Estimates for ideal, clean interfaces

trigonal La2O2S(0001)/hexagonal InN(0001)A by ML-estimated r²SCAN+rVV10 → work of separation 1.66 J/m²
orthorhombic Sr2Nb2O7(010)/HfO2(110) [Pca21] by ML-estimated r²SCAN+rVV10 → work of separation 1.5 J/m²
P63/mmc Lu(10-10) on R-3m RbTmS2(0001) by ML-estimated r²SCAN+rVV10 (remark: this method failed a lab check: work of separation) → work of separation 0.23 J/m²
R-3m RbHoS2(10-14) on Fddd RuAl2(001) by ML-estimated r²SCAN+rVV10 → work of separation 1.01 J/m²
orthorhombic Bi2Al4O9(010)/trigonal SrMg2Bi2(10-11) by ML-estimated r²SCAN+rVV10 → work of separation 0.69 J/m²
orthorhombic OsP2(101)/hexagonal AgAlO2(10-10) by ML-estimated r²SCAN+rVV10 → work of separation 1.24 J/m²
hexagonal LaZn5(10-10)/tetragonal NdSF(001) by ML-estimated r²SCAN+rVV10 (remark: this method failed a lab check: work of separation) → work of separation 1.43 J/m²
cubic Ni(100)/trigonal IrGe4(10-10) by ML-estimated r²SCAN+rVV10 → work of separation 3.64 J/m²
P6/mmm TaB2(10-11) on P63/mmc Tb(10-11) by ML-estimated r²SCAN+rVV10 → work of separation 3.17 J/m²
cubic HfIr3(100)/hexagonal YSi2(10-10) by ML-estimated r²SCAN+rVV10 → work of separation 6.74 J/m²
rhombohedral Ni3C(10-14)/hexagonal Ta2AlC(0001) by ML-estimated r²SCAN+rVV10 → work of separation 5.22 J/m²
monoclinic BiVO4(010)/orthorhombic Sr3GeO(010) by ML-estimated r²SCAN+rVV10 → work of separation 1.58 J/m²
cubic TbZn(100)/tetragonal CaGeN2(001) by ML-estimated r²SCAN+rVV10 (remark: this method failed a lab check: work of separation) → work of separation 2.81 J/m²
cubic Ag(111)/cubic MgCu2(100) by ML-estimated r²SCAN+rVV10 → work of separation 2.26 J/m²
tetragonal CoSn2(110)/hexagonal NbB2(0001) by ML-estimated r²SCAN+rVV10 → work of separation 3.71 J/m²
hexagonal ZnO(10-10)/rhombohedral RbErO2(0001) by ML-estimated r²SCAN+rVV10 → work of separation 0.44 J/m²
tetragonal Hf3Te2(001)/cubic MgO(100) by ML-estimated r²SCAN+rVV10 (remark: this method failed a lab check: work of separation) → work of separation 0.37 J/m²
tetragonal Co2B(211)/tetragonal FePd(101) by ML-estimated r²SCAN+rVV10 → work of separation 3.73 J/m²
tetragonal V3B2(100)/tetragonal Si3Ge(112) [diamond structure (110)] by ML-estimated r²SCAN+rVV10 (remark: this method failed a lab check: work of separation) → work of separation 3.69 J/m²
trigonal MgO2H2(0001)/cubic NaF(100) by ML-estimated r²SCAN+rVV10 → work of separation 0.4 J/m²
cubic Cu(110)/cubic YB12(110) by ML-estimated r²SCAN+rVV10 → work of separation 3.29 J/m²
cubic ScAl3(110)/orthorhombic AuSn4(110) by ML-estimated r²SCAN+rVV10 → work of separation 1.89 J/m²
tetragonal AlGaAs2(112) [zincblende (110)]/cubic TiCoSb(110) by ML-estimated r²SCAN+rVV10 → work of separation 2.39 J/m²
hexagonal MnSb(10-10)/cubic Ge(110) by ML-estimated r²SCAN+rVV10 (remark: this method failed a lab check: work of separation) → work of separation 1.9 J/m²